According to ML-r2SCAN, Pd3RuCa (space group Cmcm, #63) has a predicted energy gap of 0.00 eV.